Estimates from a network trained on simulations for known or invented materials (not first-principles results)

rhombohedral LaCuO3(10-14)/B2 TiTc(110) interface / ML-r²SCAN+rVV10 / contact potential difference V_CPD: 1.46 eV
bcc lithium(100)/hcp osmium(10-10) interface / ML-r²SCAN+rVV10 / contact potential difference V_CPD: -2.19 eV
tetragonal iron platinum (101)/tetragonal zirconium silicon sulfide (001) interface / ML-r²SCAN+rVV10 / contact potential difference V_CPD: 0.11 eV
tetragonal molybdenum dioxide (101)/cubic lanthanum(111) interface, lattice match 2 / ML-r²SCAN+rVV10 / contact potential difference V_CPD: 0.35 eV
hexagonal Zr5Al3C(10-11)/fcc copper(100) interface, lattice match 2 / ML-r²SCAN+rVV10 / contact potential difference V_CPD: -0.82 eV
cubic Laves phase PrPt2(110)/B2 HoMg(100) interface / ML-r²SCAN+rVV10 / contact potential difference V_CPD: 0.77 eV
Fd-3m HfMo2(111) on I4/mcm W2B(001) / ML-r²SCAN+rVV10 / contact potential difference V_CPD: -0.51 eV
cubic CoGa(110)/orthorhombic dimolybdenum carbide (010) interface / ML-r²SCAN+rVV10 / contact potential difference V_CPD: 0.62 eV
body-centered tetragonal indium(110)/fcc copper(110) interface, lattice match 3 / ML-r²SCAN+rVV10 / contact potential difference V_CPD: -0.43 eV
Immm Ti3B4(001) on P21/c MoO2(10-1) / ML-r²SCAN+rVV10 / contact potential difference V_CPD: -1.03 eV
hexagonal magnesium(0001)/orthorhombic titanium digermanide (010) interface / ML-r²SCAN+rVV10 / contact potential difference V_CPD: -0.72 eV
P21/c MoO2(10-1) on I4/mcm Hf2Ge(211) / ML-r²SCAN+rVV10 / contact potential difference V_CPD: 0.98 eV